ML-DFT-r2SCAN gives Ba2CaAg2 (P4/mbm, tetragonal) a shear modulus of 10.0 GPa.